Surrogate-model predictions

Formula	Case	Method	Binding energy evaluated at the host's own trapped hole's level [eV]
m-HfO2	nearest-neighbor pair of a Na_i interstitial and an Y_Hf substitution	ML-HSE06	0